Calculated results with some random noise added

When an interstitial O atom in the first coordination shell of W substituting for In in c-In2O3 is calculated with approximate HSE06, the transition level above valence band (+3/+1) is 0.7 eV.

We ran approximate HSE06 on C on Al's site next to Ca on Al's site in alpha-Al2O3 and found that its +1/0 thermodynamic level (from VBM) is 0.82 eV.

We ran approximate HSE06 on a nearest-neighbor pair of a Zr_La substitution and a fluorine atom occupying an oxygen site in hexagonal La2O3 (P-3m1) (remark: a level of F_O–Zr_La(-2) may be missing) and found that its transition level above valence band (-1/-2) is 5.49 eV.

We ran approximate HSE06 on F in place of one O atom paired with a Zr atom occupying a Ga site in beta-Ga2O3 (remark: F_O–Zr_Ga(0) has rearranged away from the named sites; at or just beyond a band edge in HSE06) and found that its ε(+2/0) referenced to the valence band edge is 4.14 eV.

When the 1NN complex of substitutional Zr on the Si site with the C_Si substitutional defect in α-quartz SiO2 is calculated with approximate HSE06, the ε(+1/0) referenced to the valence band edge is 1.33 eV.

We ran approximate HSE06 on C on B's site next to O on N's site in cubic BN (remark: C_B–O_N(-3) has rearranged away from the named sites; some electrons of C_B–O_N(-3) may be the host's own) and found that its transition level above valence band (-1/-3) is 5.81 eV.

We ran approximate HSE06 on Be at a site normally held by Al next to Ca on the Al sublattice in wurtzite AlN and found that its -1/-2 level relative to the VBM is 2.08 eV.

When the first-neighbour pair formed by a vacancy on the W sublattice and substitutional O on the S site in bulk 2H-WS2 is calculated with approximate HSE06, the (0/-1) level measured from the valence band maximum is -0.28 eV.

We ran approximate HSE06 on N substituting for O with C substituting for O as its nearest neighbour in monoclinic ZrO2 (remark: C_O–N_O(+7) may not be converged; a level of C_O–N_O may be missing) and found that its ε(+7/+5) − E_V is 0.67 eV.

When a complex of the C vacancy and a missing Si atom in 4H-SiC (P63mc) is calculated with approximate HSE06, the -2/-3 thermodynamic level (from VBM) is 3.17 eV.

We ran approximate HSE06 on a complex of Mg replacing a Ti atom and a Mg atom occupying a Ti site in tetragonal SrTiO3 (remark: sensitive to the host's soft mode; the perfect host can distort, which the reference lacks; the host may rearrange around Mg_Ti–Mg_Ti(0); the host may rearrange around Mg_Ti–Mg_Ti(-2)) and found that its transition level above valence band (0/-2) is 0.59 eV.

We ran approximate HSE06 on Y on Ti's site in anatase TiO2 (I41/amd) (remark: the host may rearrange around Y_Ti(+1)) and found that its thermodynamic +1/0 level above the valence band is 0.52 eV.